Estimates from a network trained on simulations for materials that may not exist (not simulated directly)

compound & symmetry & theory & result \\
\hline
Mg2SiGeCl6 & I4/mmm & ML-DFT-r2SCAN & optical dielectric constant calculated with r2SCAN 3.88 \\
monoclinic H2O3Ti & C2/c & ML-DFT-HSE06 & ε_inf 3.68 \\
Zr3TiGe4O12 & Pm & ML-DFT-r2SCAN & optical dielectric constant calculated with r2SCAN 5.08 \\
monoclinic NaMnO2 (sodium manganese dioxide) & P21/c & ML-HSE06, on the structure from r²SCAN+U & ε_inf 3.93 \\
triclinic BF16Mg6Rb & P-1 & ML-DFT-r2SCAN & ε_inf 1.86 \\
orthorhombic Hg3LaO7Sb & Pna21 & ML-DFT-r2SCAN & optical dielectric constant calculated with r2SCAN 4.87 \\
C10H8N8 & P-1 & ML-DFT-r2SCAN & ε_inf 3.02 \\
Zn2Ni3O8 & P63mc & ML-DFT-HSE06 & ε_inf 7.68 \\
Cu16MgCd7O32 & I-4 & ML-DFT-HSE06 & ε_inf 7.19 \\
orthorhombic FOPr & Imma & ML-DFT-r2SCAN & ε_inf 3.33 \\
triclinic AsMg2SbSe2Tl2 & P-1 & ML-HSE06, on the structure from r²SCAN+rVV10 & optical dielectric constant ε∞ calculated with HSE06 9.5 \\
orthorhombic GeHfSe7Sr3 & Cmc21 & ML-r²SCAN and r²SCAN+rVV10 & ε_inf 6.61 \\
AgAsSe2 & R-3 & ML-DFT-r2SCAN & optical dielectric constant calculated with r2SCAN 10.2 \\
trigonal ordered Mg0.2Zn0.8Te & P3m1 & ML-DFT-r2SCAN & optical dielectric constant calculated with r2SCAN 6.96 \\
cubic CuIn2O4 & Fd-3m & ML-r²SCAN0 & ε_inf 4.16 \\
orthorhombic O10Sr4Ti3 & Fmm2 & ML-DFT-r2SCAN & optical dielectric constant calculated with r2SCAN 4.91 \\
RaFeF5 & P21/c & ML-DFT-HSE06 & ε_inf 2.46 \\
monoclinic CeFrSe3Zn & P21/c & ML-DFT-r2SCAN & optical dielectric constant calculated with r2SCAN 4.96 \\
monoclinic AgLiO4V & P21 & ML-DFT-r2SCAN & ε_inf 6.04 \\
triclinic O3RbSb & P-1 & ML-DFT-r2SCAN & ε_inf 2.96 \\
trigonal Ga2Na2PtTe6 & P-31m & ML-DFT-r2SCAN & optical dielectric constant calculated with r2SCAN 11.7 \\
rhombohedral F6PdSr & R-3 & ML-DFT-r2SCAN & ε_inf 2.60 \\
W2O5Br2 & R3m & ML-DFT-r2SCAN & optical dielectric constant calculated with r2SCAN 5.27 \\
Sr2CrTiO6 & P1 & ML-r²SCAN+U and HSE06 & ε_inf 5.69 \\
monoclinic CsF7P2 & C2/c & ML-DFT-r2SCAN & ε_inf 2.10 \\
monoclinic Ba2BiGaO5 & P21 & ML-DFT-HSE06 & ε_inf 3.72 \\
Ba8La3YIn4Te20 & C2 & ML-r²SCAN and r²SCAN+rVV10 & ε_inf 7.37 \\
Cs2ZnSnSe4 & C2/c & ML-DFT-HSE06 & ε_inf 4.66 \\
Ta2Si2Ge14O37 & Pmmm & ML-DFT-HSE06 & ε_inf 3.92 \\
orthorhombic AlF7Ni2 & Pnma & ML-DFT-HSE06 & ε_inf 2.20 \\
orthorhombic AgAl2CsTe4 & Pmn21 & ML-DFT-r2SCAN & optical dielectric constant calculated with r2SCAN 6.11 \\
In2MoO6 & P42/mnm & ML-r²SCANh & ε_inf 5.30 \\